{"compound": "amorphous Ge25As23Se20Te32", "method": "ML-r2SCAN+rVV10", "remark": "a learned potential made the glass", "formation energy [eV/atom]": 0.0}